Values estimated by a neural network (not simulated directly).

With ML-HSE, we obtain for AcSnF7 (No. 4) a predicted band gap Eg of 7.46 eV. Calculations on Ba2Ga2SnO7 (P21) with ML-HSE yield a predicted band gap Eg of 4.26 eV. Calculations on Cu(HSeO3)2 (No. 14) with ML-HSE yield a predicted band gap Eg of 4.14 eV. Calculations on V2Zn3Cr3Te12 (No. 12) with ML-HSE yield a predicted band gap Eg of 0.00 eV. Calculations on Ti3O3N2 (No. 166) with ML-HSE yield a predicted band gap Eg of 2.54 eV. Calculations on La8Al3Ge3Te8 (No. 193) with ML-HSE yield a predicted band gap Eg of 0.00 eV. Calculations on LiZn2InS4 (Cc) with ML-HSE yield a predicted band gap Eg of 3.10 eV. Calculations on Rb11Hg4SiTe16 (I-42m) with ML-HSEsol yield a predicted band gap Eg of 0.41 eV.